Source of all values: a machine-learned model estimating the named method's output, not calculations or measurements. Some random noise has been added.

Estimated r2SCAN meta-GGA | Mn at an interstitial site at the interface of HfRu on Si(001) (remark: an idealized interface) | energy of segregation (dopant at the optimal interface site minus dopant in the semiconductor) | about -1.7 eV
Property: interface segregation energy (referenced to the dopant inside the semiconductor, negative if the best interface site attracts it); system: a substitutional B atom at the IrGe/Si(111) interface (remark: an idealized interface); estimated r2SCAN meta-GGA value: 0.33 eV.
Checked the estimated r2SCAN meta-GGA relaxed separation energy per unit area for the Au(111)/rhenium trioxide-structured ReO3(110) junction incorporating S at a dose of 5.1e14 cm^-2 (remark: not checked against measurements) and got about 0.2 J/m2.
Q: What is the estimated r2SCAN meta-GGA relaxed work of separation for the Pd(111)/olivine-structured BeAl2O4(100) boundary decorated with 12.4 atoms of C per square nanometre (remark: not checked against measurements)? A: about 0.39 J/m2.
The estimated r2SCAN meta-GGA data give the segregation energy (negative when the best interface site is more stable than a site inside the semiconductor) for Al at an interstitial site at the interface between Hf3Rh5 and Ge(001) (remark: an idealized interface) as -2.7 eV.
For reference, the estimated HSE06 hybrid DFT binding energy (positive if they attract) (between neutral defects) for Cu_i-Sc_i in alpha-quartz SiO2 (P3221, trigonal) is -0.44 eV.
The value we adopt for the estimated r2SCAN meta-GGA segregation energy per atom (most stable interface position minus a position inside the semiconductor) of Ti at an interstitial site at the junction of a-TaYO4 and Si(001) (remark: an idealized interface; a learned potential made the glass) is -0.2 eV.
For a substitutional As atom where Mo3Ga meets Si(111) (remark: an idealized interface), the interfacial segregation energy at the estimated r2SCAN meta-GGA level of theory is -0.8 eV.
Within the estimated HSE06 hybrid DFT approximation, the association energy for neutral pair from neutral constituents (> 0 is attractive) for a complex of the niobium interstitial and the sulfur interstitial in GaSb takes the value 0.9 eV.
Using estimated r2SCAN meta-GGA, we find that the solute segregation energy (energy with the dopant at its preferred interface site less that with it in the semiconductor) for the N-on-Si substitution at the interface that Si(111) forms with Ga (remark: an idealized interface) is -1.5 eV.
As for a pair made of a substitutional Ti impurity at the Be site and a C interstitial in wurtzite BeO (P6_3mc, #186), the pair binding energy for neutral pair from neutral constituents (energy cost of separating the pair) with estimated HSE06 hybrid DFT comes out at about 3.98 eV.
